Estimates for ideal, clean interfaces

[surrogate r2SCAN+rVV10] orthorhombic Cu₂SnTe₃(010)/tetragonal ScVO₄(100) junction (remark: this method failed a lab check: work of separation): work of separation = 0.45 J/m²
[surrogate r2SCAN+rVV10] face-centered cubic Au(110)/cubic ZrRu(110) junction: work of separation = 3.36 J/m²
[surrogate r2SCAN+rVV10] orthorhombic MgGeN₂(010)/trigonal GeO₂(101̄0) junction: work of separation = 2.92 J/m²
[surrogate r2SCAN+rVV10] marcasite-type NiSb₂(010)/orthorhombic Sr₂Ge(100) junction (remark: this method failed a lab check: work of separation): work of separation = 1.5 J/m²
[surrogate r2SCAN+rVV10] hexagonal MoC(112̄0)/rhombohedral Ni₃C(011̄2) junction: work of separation = 4.16 J/m²
[surrogate r2SCAN+rVV10] cubic MgAg(100)/monoclinic ZrTe₃(001) junction: work of separation = 1.09 J/m²
[surrogate r2SCAN+rVV10] delafossite PtCoO₂(0001)/face-centered cubic Pd(111) junction: work of separation = 5.1 J/m²
[surrogate r2SCAN+rVV10] cubic Rb₂Te(111)/hexagonal AlN(0001)A junction: work of separation = 0.81 J/m²
[surrogate r2SCAN+rVV10] Fd-3m ZrMo2(110) on Fm-3m NaCl(100) (remark: this method failed a lab check: work of separation): work of separation = 0.8 J/m²
[surrogate r2SCAN+rVV10] orthorhombic SrH₂(100)/orthorhombic Ca₂Si(001) junction: work of separation = 0.82 J/m²
[surrogate r2SCAN+rVV10] cubic Yb(100)/monoclinic ZrS₃(001) junction (remark: this method failed a lab check: work of separation): work of separation = 1.88 J/m²
[surrogate r2SCAN+rVV10] cubic Ca(100)/hexagonal WS₂(0001) junction (remark: this method failed a lab check: work of separation): work of separation = 1.19 J/m²
[surrogate r2SCAN+rVV10] orthorhombic Cu₂SnTe₃(010)/Cu3Au-type VIr₃(110) junction: work of separation = 2.41 J/m²
[surrogate r2SCAN+rVV10] normal spinel MgIn₂S₄(100)/t-ZrO₂(001) junction: work of separation = 0.67 J/m²
[surrogate r2SCAN+rVV10] CsCl-type PrMg(110)/cubic SrHg(110) junction: work of separation = 1.57 J/m²
[surrogate r2SCAN+rVV10] cubic ZrO₂(111)/orthorhombic Ag₂SeO₄(001) junction: work of separation = 0.91 J/m²
[surrogate r2SCAN+rVV10] hexagonal ZrNi₃(101̄1)/γ-Ni(100) junction: work of separation = 4.3 J/m²
[surrogate r2SCAN+rVV10] rhombohedral AgScO₂(0001)/4H SiC(112̄0) junction: work of separation = 1.83 J/m²
[surrogate r2SCAN+rVV10] cubic HfN(100)/hexagonal Mg(101̄0) junction: work of separation = 1.54 J/m²
[surrogate r2SCAN+rVV10] P4/mbm V3B2(201) on Fm-3m LaH2(110): work of separation = 2.27 J/m²
[surrogate r2SCAN+rVV10] Fm-3m Au(110) on I4/mmm Sr2TiO4(110) (remark: this method failed a lab check: work of separation): work of separation = 0.82 J/m²
[surrogate r2SCAN+rVV10] orthorhombic KAs(010)/cubic BaSnO₃(110) junction: work of separation = 0.61 J/m²
[surrogate r2SCAN+rVV10] face-centered cubic Al(100)/rhombohedral PdCoO₂(011̄5) junction: work of separation = 3.88 J/m²
[surrogate r2SCAN+rVV10] tetragonal PdHg(110)/trigonal CaZn₂As₂(101̄1) junction (remark: this method failed a lab check: work of separation): work of separation = 0.96 J/m²